Surrogate-model predictions

Compound, Symmetry, System, Theory, Migration barrier [eV]
cubic yttrium aluminium garnet, #230, "migration of the Ge interstitial, garnet, q = -2", surrogate DFT (r2SCAN), 0.85
tetragonal titanium(IV) oxide, #136, "migration of the Sb interstitial, rutile, q = +3", ML-hybrid DFT (HSE06), 1.47
cubic carborundum, #216, "migration of the O_{Si}–V_{Si} pair, 3C, q = -1", ML-estimated DFT (r2SCAN), 6.01
rhombohedral lanthanum aluminium oxide, #167, "migration of the Au interstitial, rhombohedral, q = +3", surrogate hybrid DFT (HSE06), 2.24
cubic titanium(III) nitride, #225, "migration of the Cl_{N}–V_{N} pair, rock-salt", surrogate DFT (r2SCAN), 3.62
monoclinic hafnium(IV) oxide, #14, "migration of the Al interstitial, monoclinic, q = +1", estimated hybrid DFT (HSE06), 2.63
GaSb, F-43m, "Y migration by the interstitial mechanism, zinc-blende, charge +3", estimated hybrid DFT (HSE06), 1.43
hexagonal zinc monoxide, #186, "migration of the Ge_{Zn}–V_{Zn} pair, wurtzite, q = 0", surrogate DFT (r2SCAN), 1.69
hexagonal elemental ruthenium, #194, "migration of the Sc_{Ru}–V_{Ru} pair, hcp", ML-estimated DFT (r2SCAN), 2.44
cubic aluminium arsenide, #216, "migration of the Si_{Al}–V_{Al} pair, zinc-blende, q = -2", estimated DFT (r2SCAN), 2.39
hexagonal beryllium monoxide, #186, "migration of the P_{O}–V_{O} pair, wurtzite, q = -1", ML-predicted hybrid DFT (HSE06), 5.11
cubic scandium sesquioxide, #206, "migration of the S interstitial, bixbyite, q = -2", surrogate DFT (r2SCAN), 1.79
AlN, P63mc, "Ta migration by the interstitial mechanism, wurtzite, charge 0", ML-hybrid DFT (HSE06), 1.89
tetragonal zirconium(IV) oxide, #137, "migration of the Re_{Zr}–V_{Zr} pair, tetragonal, q = -3", ML-predicted DFT (r2SCAN), 3.44
C, Fd-3m, "Co migration by the vacancy mechanism, diamond-cubic, on C's site, paired with a vacancy of C, charge -2", ML-hybrid DFT (HSE06), 6.65
rhombohedral lithium metatantalate, #161, "migration of the Ge interstitial, rhombohedral, q = 0", ML-hybrid DFT (HSE06), 0.84
Si2N2O, Cmc21, "Nb migration by the interstitial mechanism, orthorhombic, charge +1", surrogate DFT (r2SCAN), 0.74
Si, Fd-3m, "C migration by the vacancy mechanism, diamond-cubic, on Si's site, paired with a vacancy of Si, charge +1", estimated hybrid DFT (HSE06), 2.86
monoclinic gallium sesquioxide, #12, "migration of the Lu_{Ga}–V_{Ga} pair, β-phase, q = -3", ML-estimated DFT (r2SCAN), 2.24
orthorhombic yttrium(III) fluoride, #62, "migration of the S interstitial, orthorhombic, q = -2", estimated DFT (r2SCAN), 1.11
cubic cadmium(II) telluride, #216, "migration of the vanadium interstitial, zinc-blende, q = +2", ML-predicted hybrid DFT (HSE06), 1.02
hexagonal gallium mononitride, #186, "migration of the Zn_{Ga}–V_{Ga} pair, wurtzite, q = -3", ML-DFT (r2SCAN), 2.27
trigonal germanium(IV) oxide, #152, "migration of the S interstitial, α-quartz, q = -2", ML-DFT (r2SCAN), 0.51
cubic red copper oxide, #224, "migration of the W interstitial, cuprite, q = +2", estimated DFT (r2SCAN), 1.04